Neural-network predictions for possibly hypothetical materials (not calculations).

Calculations on a film of orthorhombic MoO₃(100) on tetragonal Ba₂HfS₄(110) with ML-r2SCAN+rVV10 with HSE06 band edges yield a valence-band edge of MoO₃ above that of Ba₂HfS₄ of -2.51 eV.
Calculations on Fr2CrS2 (space group Ibam) with ML-DFT-HSE06 yield a predicted band gap of 2.26 eV.
With ML-DFT-HSE06, we obtain for orthorhombic gallium molybdate (space group Pbcn) (remark: without LO-TO splitting) a top zone-centre optical mode of 1053 cm⁻¹.
With ML-r2SCAN+rVV10 with HSE06 band edges, we obtain for α-In₂Se₃ monolayer (tetrahedral In down) on a Ti₂CCl₂ electrode (remark: this method failed a lab check) a Schottky barrier height for electrons of 0.72 eV.
With ML-DFT-r2SCAN, we obtain for a (0001)-oriented surface of trigonal SrGeMoO₆ (space group P312) (from the bulk band edges) an E_vac − E_VBM of 4.74 eV.
Calculations on Hg3CaTe4 (space group Pmn21) with ML-r2SCAN+rVV10 yield a modulus of rigidity (G) of 7.9 GPa.
Calculations on Y2Nb4Co3Ir (space group Pmm2) with ML-DFT-r2SCAN yield a predicted band gap of 0.00 eV.
With ML-DFT-r2SCAN, we obtain for an isolated Mn solute atom in hexagonal antimony (space group P6₃/mmc) a solution enthalpy referenced to the pure solute element of 0.55 eV.
Calculations on rhombohedral NaAgTiO₃ (space group R3c) with ML-DFT-HSE06 yield a high-frequency relative permittivity of 4.66.
With ML-r2SCAN+rVV10, we obtain for a film of Al₃Sc(111) on NbSi₂(11−21) (remark: this method failed a lab check) a separation work of 2.72 J/m2.
Calculations on a (100)-oriented surface of orthorhombic In₂MgO₄ (space group Pnma) (from the bulk band edges) with ML-DFT-HSE06 yield an E_vac − E_VBM of 6.92 eV.
With ML-r2SCAN+rVV10, we obtain for a two-layer OSe slab (remark: this method failed a lab check) a work of adhesion (W_ad) of 0.308 J/m2.
Calculations on the orthorhombic CsS(101)/orthorhombic ThSe₂(001) interface with ML-r2SCAN+rVV10 (remark: this method failed a lab check) yield an ideal work of separation (W_sep) of 0.63 J/m2.
Calculations on Li_Be in monoclinic MgBe₂S₃ (space group Cc) with an ML model of the study of a defect (r2SCAN, against HSE06's band edges) (remark: further charges may be stable) yield a defect formation energy E_f (E_F at midgap, most favorable chemical potentials) of 0.06 eV.
With ML-r2SCAN+rVV10, we obtain for amorphous Ge29Te64Sn7 (remark: a learned potential made the glass) a density ρ of 5.56 g/cm^3.
With ML-r2SCAN+rVV10, we obtain for a-Si₈₁C₁₀N₉ (mass density 2.488 g cm⁻³) (remark: a learned potential made the glass) a Young's modulus E of 141 GPa.
Calculations on tetragonal Mg₂IrAu (space group P4/mmm) with ML-DFT-r2SCAN yield a formation enthalpy of -0.50 eV per atom.
With ML-DFT-r2SCAN, we obtain for orthorhombic Rh₂Se₃ (space group Pnma) an incompressibility of 112 GPa.
Calculations on cubic TaMnRuGe (space group F-43m) with ML-DFT-r2SCAN yield a plasma energy of 1.40 eV.
Calculations on the VSn₂/c-BN(001) contact with ML-r2SCAN with HSE06 band edges (remark: this method failed a lab check) yield a Schottky barrier height for electrons of 2.92 eV.
Calculations on cubic Fr₂LiCeCl₆ (space group Fm-3m) with ML-r2SCAN+U+rVV10 yield a m_e* of 37 m_e.
Calculations on La_Sr in orthorhombic strontium hafnium sulfide (space group Pnma) with ML-r2SCAN with HSE06 band edges (remark: further charges may be stable) yield a charge-state transition level (+/0) referenced to the VBM of 2.28 eV.
Calculations on a (210)-oriented surface of orthorhombic LaPrFeN₂ (space group Pnma) with ML-DFT-r2SCAN yield a specific surface energy of 1.03 J/m2.
Calculations on hexagonal SbNTe (space group P-62m) with ML-r2SCAN+rVV10 yield a formation enthalpy of 0.07 eV per atom.